Surrogate-model predictions for possibly hypothetical materials:

When rhombohedral perovskite PrAlO<sub>3</sub>(11-20) on an orthorhombic KAuO<sub>2</sub>(010) substrate is calculated with ML-r2SCAN+rVV10 with HSE06 band edges (remark: 4f levels left out), the VBO (PrAlO<sub>3</sub> relative to KAuO<sub>2</sub>) is -3.01 eV.
When B1 KF(100) on an orthorhombic GaO<sub>2</sub>H(100) substrate is calculated with ML-r2SCAN+rVV10 with HSE06 band edges, the VBO (KF relative to GaO<sub>2</sub>H) is -0.65 eV.
We ran ML-r2SCAN+rVV10 with HSE06 band edges on Pnma SrSnO3(010) on F-43m InP(110) and found that its VBO (SrSnO<sub>3</sub> relative to InP) is -2.13 eV.
When hexagonal CdSe(0001)A on a tetragonal Ba<sub>4</sub>Sb<sub>2</sub>O(001) substrate is calculated with ML-r2SCAN+rVV10 with HSE06 band edges, the VBO (CdSe relative to Ba<sub>4</sub>Sb<sub>2</sub>O) is -1.26 eV.
When rhombohedral RbSmO<sub>2</sub>(0001) on a monoclinic Te<sub>2</sub>O<sub>5</sub>(10-1) substrate, coincidence cell 2 is calculated with ML-r2SCAN+rVV10 with HSE06 band edges (remark: 4f levels left out), the VBO (RbSmO<sub>2</sub> relative to Te<sub>2</sub>O<sub>5</sub>) is 1.84 eV.
When orthorhombic SrGd<sub>2</sub>O<sub>4</sub>(100) on a monoclinic Y<sub>2</sub>SiO<sub>5</sub>(11-1) substrate is calculated with ML-r2SCAN+rVV10 with HSE06 band edges (remark: 4f levels left out), the VBO (SrGd<sub>2</sub>O<sub>4</sub> relative to Y<sub>2</sub>SiO<sub>5</sub>) is 0.99 eV.
When cubic Sc<sub>2</sub>O<sub>3</sub>(100) on a cubic PbS(100) substrate is calculated with ML-r2SCAN+rVV10 with HSE06 band edges, the VBO (Sc<sub>2</sub>O<sub>3</sub> relative to PbS) is -2.98 eV.
When P63mc CdBr2(0001) on I-42d CuInSe2(101) is calculated with ML-r2SCAN+rVV10 with HSE06 band edges, the VBO (CdBr<sub>2</sub> relative to CuInSe<sub>2</sub>) is -2.25 eV.
We ran ML-r2SCAN+rVV10 with HSE06 band edges on orthorhombic Ca<sub>3</sub>GeO(110) on a hexagonal GaN(11-20) substrate and found that its VBO (Ca<sub>3</sub>GeO relative to GaN) is 2.72 eV.
When cubic HgF<sub>2</sub>(110) on an orthorhombic BaZnF<sub>4</sub>(110) substrate is calculated with ML-r2SCAN+rVV10 with HSE06 band edges, the VBO (HgF<sub>2</sub> relative to BaZnF<sub>4</sub>) is -0.11 eV.
We ran ML-r2SCAN+rVV10 with HSE06 band edges on cubic BaTe(100) on an orthorhombic SnS(100) substrate and found that its VBO (BaTe relative to SnS) is -0.18 eV.
We ran ML-r2SCAN+rVV10 with HSE06 band edges on orthorhombic YF<sub>3</sub>(101) on a trigonal ZrS<sub>2</sub>(0001) substrate and found that its VBO (YF<sub>3</sub> relative to ZrS<sub>2</sub>) is -3.91 eV.
When rhombohedral RbSmO<sub>2</sub>(10-14) on an InSe(0001) [P6<sub>3</sub>/mmc] substrate is calculated with ML-r2SCAN+rVV10 with HSE06 band edges (remark: 4f levels left out), the VBO (RbSmO<sub>2</sub> relative to InSe) is 0.43 eV.
We ran ML-r2SCAN+rVV10 with HSE06 band edges on hexagonal MoTe<sub>2</sub>(0001) on a tetragonal GeO<sub>2</sub>(100) substrate and found that its VBO (MoTe<sub>2</sub> relative to GeO<sub>2</sub>) is 3.73 eV.
When cubic LaAlO<sub>3</sub>(110) on a cubic Rb<sub>2</sub>Se(110) substrate is calculated with ML-r2SCAN+rVV10 with HSE06 band edges, the VBO (LaAlO<sub>3</sub> relative to Rb<sub>2</sub>Se) is -1.55 eV.
When tetragonal Ba<sub>2</sub>TiSi<sub>2</sub>O<sub>8</sub>(100) on a tetragonal ZnSnP<sub>2</sub>(110) substrate is calculated with ML-r2SCAN+rVV10 with HSE06 band edges, the VBO (Ba<sub>2</sub>TiSi<sub>2</sub>O<sub>8</sub> relative to ZnSnP<sub>2</sub>) is -3.83 eV.
When tetragonal Zn<sub>3</sub>P<sub>2</sub>(100) on a rhombohedral Ca<sub>2</sub>AsI(0001) substrate is calculated with ML-r2SCAN+rVV10 with HSE06 band edges, the VBO (Zn<sub>3</sub>P<sub>2</sub> relative to Ca<sub>2</sub>AsI) is 0.44 eV.
When cubic Rb<sub>2</sub>O(111) on a hexagonal GaS(0001) substrate is calculated with ML-r2SCAN+rVV10 with HSE06 band edges, the VBO (Rb<sub>2</sub>O relative to GaS) is 1.41 eV.
We ran ML-r2SCAN+rVV10 with HSE06 band edges on triclinic HfZrO<sub>4</sub>(101) [baddeleyite (-101)] on a cubic RuGe(100) substrate and found that its VBO (HfZrO<sub>4</sub> relative to RuGe) is -3.20 eV.
We ran ML-r2SCAN+rVV10 with HSE06 band edges on cubic Cu<sub>3</sub>NbSe<sub>4</sub>(110) on an orthorhombic ZnSiN<sub>2</sub>(010) substrate and found that its VBO (Cu<sub>3</sub>NbSe<sub>4</sub> relative to ZnSiN<sub>2</sub>) is 1.40 eV.
When B1 LiF(100) on a trigonal Cs<sub>2</sub>PtC<sub>2</sub>(11-20) substrate is calculated with ML-r2SCAN+rVV10 with HSE06 band edges, the VBO (LiF relative to Cs<sub>2</sub>PtC<sub>2</sub>) is -5.94 eV.
When orthorhombic Na<sub>2</sub>PtO<sub>2</sub>(001) on a cubic ZnGa<sub>2</sub>O<sub>4</sub>(100) substrate is calculated with ML-r2SCAN+rVV10 with HSE06 band edges, the VBO (Na<sub>2</sub>PtO<sub>2</sub> relative to ZnGa<sub>2</sub>O<sub>4</sub>) is 2.89 eV.
When tetragonal MgF<sub>2</sub>(110) on a tetragonal CuGaS<sub>2</sub>(110) substrate is calculated with ML-r2SCAN+rVV10 with HSE06 band edges, the VBO (MgF<sub>2</sub> relative to CuGaS<sub>2</sub>) is -5.69 eV.
We ran ML-r2SCAN+rVV10 with HSE06 band edges on tetragonal ZnSnP<sub>2</sub>(110) on a tetragonal AlInP<sub>2</sub>(100) [zincblende (110)] substrate and found that its VBO (ZnSnP<sub>2</sub> relative to AlInP<sub>2</sub>) is 0.31 eV.
We ran ML-r2SCAN+rVV10 with HSE06 band edges on cubic RbCl(100) on a monoclinic BaBiO<sub>3</sub>(111) substrate and found that its VBO (RbCl relative to BaBiO<sub>3</sub>) is -2.86 eV.
When rhombohedral RbSmO<sub>2</sub>(0001) on a rhombohedral LaAlO<sub>3</sub>(11-20) substrate is calculated with ML-r2SCAN+rVV10 with HSE06 band edges (remark: 4f levels left out), the VBO (RbSmO<sub>2</sub> relative to LaAlO<sub>3</sub>) is 4.27 eV.
When cubic SrO(100) on an orthorhombic K<sub>2</sub>PtS<sub>2</sub>(001) substrate is calculated with ML-r2SCAN+rVV10 with HSE06 band edges, the VBO (SrO relative to K<sub>2</sub>PtS<sub>2</sub>) is -1.25 eV.
We ran ML-r2SCAN+rVV10 with HSE06 band edges on Cmcm CsCuO(010) on Fm-3m YN(100) and found that its VBO (CsCuO relative to YN) is -0.98 eV.
When Fddd BaAu2P4(001) on I-42m Cu2ZnGeSe4(001) is calculated with ML-r2SCAN+rVV10 with HSE06 band edges, the VBO (BaAu<sub>2</sub>P<sub>4</sub> relative to Cu<sub>2</sub>ZnGeSe<sub>4</sub>) is 0.12 eV.
When cubic CdSe(110) on a FeYO<sub>3</sub>(001) [Pnma] substrate is calculated with ML-r2SCAN+rVV10 with HSE06 band edges, the VBO (CdSe relative to FeYO<sub>3</sub>) is 1.01 eV.
When cubic C(111) on a tetragonal CuInS<sub>2</sub>(110) substrate is calculated with ML-r2SCAN+rVV10 with HSE06 band edges, the VBO (C relative to CuInS<sub>2</sub>) is -0.34 eV.
When rhombohedral RbSmSe<sub>2</sub>(10-11) on an orthorhombic La<sub>4</sub>O<sub>4</sub>Se<sub>3</sub>(100) substrate is calculated with ML-r2SCAN+rVV10 with HSE06 band edges (remark: 4f levels left out), the VBO (RbSmSe<sub>2</sub> relative to La<sub>4</sub>O<sub>4</sub>Se<sub>3</sub>) is -0.05 eV.